Surrogate-model predictions

surrogate r2SCAN+rVV10 run on P-3m1 MgAl₂C₂(0001) grown on P-3m1 CaMg₂As₂(0001) finished: work of separation W_sep = 0.81 J m⁻²
surrogate r2SCAN+rVV10 run on P6₃/mmc ZrNi₃(10-10) grown on Im-3m molybdenum(111) finished: work of separation W_sep = 4.33 J m⁻²
surrogate r2SCAN+rVV10 run on osmium(0001)/vanadium monoboride (101) stack (remark: this method has passed no lab check, and failed one on pairs that react) finished: work of separation W_sep = 4.72 J m⁻²
surrogate r2SCAN+rVV10 run on Pm-3m TmIn3(100) on Fm-3m NaBr(110) (remark: this method failed a lab check: work of separation) finished: work of separation W_sep = 0.52 J m⁻²